Estimates from a network trained on simulations for real and hypothetical materials.

Crystal & Symmetry & Method & Wavenumber ν̃ of the most intense IR line [cm^-1] \\
\hline
CoCr5Ti2La4O19 & Cm & ML-r2SCAN+U and HSE06 & 393 \\
Ba2CaAl2As4 & C2/m & ML-r2SCAN+rVV10 and r2SCAN & 278 \\
lead chloride hydroxide & Pnma & ML-DFT-r2SCAN & 511 \\
GaAgP2O7 & C2 & ML-DFT-r2SCAN & 1029 \\
Mg5Sr2Ba3Sb5F5 & I-42d & ML-DFT-r2SCAN & 228 \\
dysprosium silver arsenide Dy3Ag3As4 & I-43d & ML-r2SCAN+rVV10 and r2SCAN & 139 \\
CdSb2O6 & P-31m & ML-DFT-r2SCAN & 521 \\
FePO3 & Cc & ML-PBEsol+U & 995 \\
ScOS & P-1 & ML-DFT-r2SCAN & 400 \\
Ca2Ta2O7 & P-1 & ML-DFT-r2SCAN & 613 \\
Zr4Mg21Ba8Ge7N34 & P-1 & ML-DFT-r2SCAN & 531 \\
Gd2MgO4 & Cmce & ML-DFT-r2SCAN & 243 \\
cesium rhodium hydride CsRhH4 & C2/c & ML-DFT-r2SCAN & 1443 \\
MnCO3 & R3c & ML-r2SCAN+U and HSE06 & 1398 \\
C21H15ClO2S & P-1 & ML-r2SCAN+rVV10 and r2SCAN & 1430 \\
bismuth cobalt fluoride BiCo2F9 & C2 & ML-r2SCAN+U and HSE06 & 479 \\
potassium silver bismuth chloride K2AgBiCl6 & Fm-3m & ML-r2SCAN+rVV10 and r2SCAN & 226 \\
strontium mercury sulfide SrHg4S5 & C2/m & ML-DFT-r2SCAN & 184 \\
rubidium yttrium copper sulfide RbY2CuS4 & Cmcm & ML-r2SCAN+rVV10 and r2SCAN & 202 \\
ZnCaSeS & R3m & ML-DFT-r2SCAN & 240 \\
strontium gadolinium chromium oxide Sr3GdCrO6 & R-3c & ML-r2SCAN+U and HSE06 & 327 \\
SnSi2O6 & C2/c & ML-DFT-r2SCAN & 918 \\
BaCa4S3O5 & P1 & ML-r2SCAN+rVV10 and r2SCAN & 484 \\
aluminum copper oxide Al2Cu2O5 & Aem2 & ML-PBEsol+U & 614 \\